A fitted model's guesses for known or invented materials (not simulated directly)

ML-r2SCAN run on BiNiPO (P4/nmm) finished: D(EF) = 0.370 per eV per atom
ML-r2SCAN+rVV10 run on Pd₂Te₃ (P3) finished: D(EF) = 0.472 per eV per atom
ML-r2SCAN run on Mg₂AgAl₈ (P4/mmm) finished: D(EF) = 0.353 per eV per atom
ML-r2SCAN run on Y₁₂Ni₅Al (C2/m) finished: D(EF) = 0.88 per eV per atom
ML-r2SCAN run on Hf₂CoSn₂ (P-4m2) finished: D(EF) = 0.443 per eV per atom
ML-r2SCAN run on Yb₂Ru₂S₇ (Fd-3m) finished: D(EF) = 0.73 per eV per atom
ML-r2SCAN run on La3Co3Si2Os3 (C2/m) finished: D(EF) = 0.589 per eV per atom
ML-r2SCAN run on Zr₂Au₄Zn₃ (Fmmm) finished: D(EF) = 0.391 per eV per atom